Co/Cu site exchange in CuCo3 (Pm-3m) (charge: 0) was studied in ML-r2SCAN, where its E_f (close antisite pair) equals 0.01 eV.